Machine-learning estimates, not calculations

With ML-predicted r2SCAN+rVV10, we obtain for Fm-3m HfC(100) on I4/mmm Ba4Sb2O(001) (remark: this method failed a lab check: work of separation) a work of separation of 0.67 J/m². With ML-predicted r2SCAN+rVV10, we obtain for Pm-3m LaPd3(111) on P4/nmm TaMoN(001) a work of separation of 1.9 J/m². With ML-predicted r2SCAN+rVV10, we obtain for CdBr2(0001) [4H polytype] with a PbClF(001) overlayer a work of separation of 0.19 J/m². With ML-predicted r2SCAN+rVV10, we obtain for C2/m TaAs2(20-1) on Pna21 MgGeN2(100) (remark: this method failed a lab check: work of separation) a work of separation of 1.47 J/m². Calculations on ZrRh3(110) with a PtSe2(0001) overlayer with ML-predicted r2SCAN+rVV10 yield a work of separation of 2.02 J/m². With ML-predicted r2SCAN+rVV10, we obtain for TiAl-terminated antiperovskite-structured Ti3AlC(001) with a Zn(0001) overlayer (remark: this method has passed no lab check, and failed one on pairs that react) a work of separation of 2.12 J/m². With ML-predicted r2SCAN+rVV10, we obtain for Ccce AuSn4(001) on Im-3m K(111) a work of separation of 1.09 J/m². Calculations on Ta2O5(110) with a Rh(100) overlayer with ML-predicted r2SCAN+rVV10 (remark: this method failed a lab check: work of separation) yield a work of separation of 1.44 J/m². With ML-predicted r2SCAN+rVV10, we obtain for Mo3Ge(111) with a Mo3Si(111) overlayer a work of separation of 5.54 J/m². Calculations on P42/mnm CrO2(100) on P63/mmc Pm(0001) with ML-predicted r2SCAN+rVV10 yield a work of separation of 3.54 J/m². With ML-predicted r2SCAN+rVV10, we obtain for Al2O3(100) (β-gallia type) with a Ca(001) overlayer (remark: this method failed a lab check: a work of adhesion's change between two substrates) a work of separation of 0.44 J/m². With ML-predicted r2SCAN+rVV10, we obtain for P63/mmc Cr2AlC(0001) on I4/mmm K2HgO2(110) (remark: this method failed a lab check: work of separation) a work of separation of 2.58 J/m². With ML-predicted r2SCAN+rVV10, we obtain for tetragonal BaTiO3(100) with a ZnIn2Se4(100) overlayer a work of separation of 0.32 J/m². With ML-predicted r2SCAN+rVV10, we obtain for Immm K2PtS2(001) on Pnma SrCaSn(100) a work of separation of 0.74 J/m². With ML-predicted r2SCAN+rVV10, we obtain for Bi2O2Se(103) with an YSe(100) overlayer (remark: this method failed a lab check: work of separation) a work of separation of 1.61 J/m². Calculations on F-43m LiAlSi(100) on P4/nmm LaCuOSe(100) with ML-predicted r2SCAN+rVV10 yield a work of separation of 1.46 J/m². Calculations on CaO(100) with a La2BiO2(103) overlayer with ML-predicted r2SCAN+rVV10 (remark: this method failed a lab check: work of separation) yield a work of separation of 0.74 J/m². With ML-predicted r2SCAN+rVV10, we obtain for Pbcn FeAl3Si2(001) on Pm-3m CsCl(110) (remark: this method failed a lab check: work of separation) a work of separation of 0.59 J/m². With ML-predicted r2SCAN+rVV10, we obtain for Ru(10-11) with a HoHg(100) overlayer a work of separation of 4.02 J/m². Calculations on Cu2CdSiTe4(103) with a FePt(001) overlayer with ML-predicted r2SCAN+rVV10 (remark: this method failed a lab check: work of separation) yield a work of separation of 2.59 J/m². Calculations on YGe3(010) with a MnPt(101) overlayer with ML-predicted r2SCAN+rVV10 yield a work of separation of 2.98 J/m². Calculations on BaWO4(001) with a Pd4Se(110) overlayer with ML-predicted r2SCAN+rVV10 (remark: this method failed a lab check: work of separation) yield a work of separation of 0.84 J/m². Calculations on Fm-3m Al(110) on Fm-3m K2PdCl6(110) with ML-predicted r2SCAN+rVV10 (remark: this method failed a lab check: work of separation) yield a work of separation of 1.4 J/m². With ML-predicted r2SCAN+rVV10, we obtain for SnO2(100) with a PtTe(0001) overlayer (remark: this method failed a lab check: work of separation) a work of separation of 0.37 J/m².